Estimates for ideal, clean interfaces

Calculations on a tetragonal ZnP2(001)/rock-salt KH(100) stack with ML-r²SCAN+rVV10 yield an ideal work of separation of 0.6 J/m2.
With ML-r²SCAN+rVV10, we obtain for a fcc Cu(111)/rhombohedral NaLuS2(0001) stack (remark: this method failed a lab check: work of separation) an ideal work of separation of 0.5 J/m2.
Calculations on a tetragonal YSi2(103)/trigonal MgO2H2(0001) stack with ML-r²SCAN+rVV10 (remark: this method failed a lab check: work of separation) yield an ideal work of separation of 0.3 J/m2.
With ML-r²SCAN+rVV10, we obtain for an α-Pt2Si(112)/tetragonal SnO2(110) stack (remark: this method failed a lab check: work of separation) an ideal work of separation of 1.5 J/m2.
With ML-r²SCAN+rVV10, we obtain for a CsCl-type PrHg(110)/rhombohedral RbHoO2(10-14) stack (remark: this method failed a lab check: work of separation) an ideal work of separation of 1.1 J/m2.
Calculations on Ni(001) on OsB2(210) (ruthenium diboride structure) with ML-r²SCAN+rVV10 (remark: this method has passed no lab check, and failed one on pairs that react) yield an ideal work of separation of 3.9 J/m2.
Calculations on an orthorhombic SrNbO3(010)/tetragonal Hf3Te2(001) stack with ML-r²SCAN+rVV10 yield an ideal work of separation of 0.9 J/m2.
With ML-r²SCAN+rVV10, we obtain for a fcc Au(111)/trigonal Ni2In3(01-11) stack an ideal work of separation of 2.1 J/m2.
With ML-r²SCAN+rVV10, we obtain for Rh(111)/LaB6(111) (calcium hexaboride structure) (remark: this method has passed no lab check, and failed one on pairs that react) an ideal work of separation of 3.4 J/m2.
With ML-r²SCAN+rVV10, we obtain for a hexagonal Hf5Al3N(10-10)/cubic TlBr(110) stack (remark: this method failed a lab check: work of separation) an ideal work of separation of 0.9 J/m2.
With ML-r²SCAN+rVV10, we obtain for a fcc Cu(111)/trigonal AlPO4(0001) stack (remark: this method failed a lab check: work of separation) an ideal work of separation of 1.1 J/m2.
Calculations on a hexagonal Nb3Se4(11-20)/SiO2(001) (I-42d) stack with ML-r²SCAN+rVV10 (remark: this method failed a lab check: work of separation) yield an ideal work of separation of 1.1 J/m2.
Calculations on a cubic NiAl(110)/orthorhombic RuGa2(001) stack with ML-r²SCAN+rVV10 (remark: this method failed a lab check: work of separation) yield an ideal work of separation of 3.4 J/m2.
Calculations on RuAl(110) on LaPO4(010) (monazite structure) with ML-r²SCAN+rVV10 (remark: this method failed a lab check: a work of adhesion's change between two substrates) yield an ideal work of separation of 0.7 J/m2.
Calculations on Im-3m W(100) on Pm-3m CsBr(110) with ML-r²SCAN+rVV10 (remark: this method failed a lab check: work of separation) yield an ideal work of separation of 0.6 J/m2.
With ML-r²SCAN+rVV10, we obtain for an orthorhombic IrSi(101)/hexagonal Zr(0001) stack an ideal work of separation of 4.6 J/m2.
Calculations on Fm-3m TmN(100) on R-3m BaNiF6(11-20) with ML-r²SCAN+rVV10 yield an ideal work of separation of 1.9 J/m2.
Calculations on a cubic TaC(100)/monoclinic Pt5Se4(001) stack with ML-r²SCAN+rVV10 yield an ideal work of separation of 1.4 J/m2.
Calculations on Cu(111)/SiO2(001) (α-cristobalite structure) with ML-r²SCAN+rVV10 (remark: this method failed a lab check: a work of adhesion's change between two substrates) yield an ideal work of separation of 1.5 J/m2.
With ML-r²SCAN+rVV10, we obtain for an orthorhombic W2C(111)/antifluorite Mg2Si(110) stack (remark: this method failed a lab check: work of separation) an ideal work of separation of 2.9 J/m2.
With ML-r²SCAN+rVV10, we obtain for a B2 TiRe(111)/rhombohedral Bi4Te3(10-14) stack (remark: this method failed a lab check: work of separation) an ideal work of separation of 3 J/m2.
With ML-r²SCAN+rVV10, we obtain for P63/mmc Ru(10-10) on Cmc21 Ca3Ti2O7(100) (remark: this method failed a lab check: work of separation) an ideal work of separation of 1.5 J/m2.
With ML-r²SCAN+rVV10, we obtain for Pn-3m Ag2O(100) on I-42d SiO2(100) an ideal work of separation of 2.8 J/m2.
Calculations on a fcc Au(111)/C15 NdMg2(111) stack with ML-r²SCAN+rVV10 yield an ideal work of separation of 2.8 J/m2.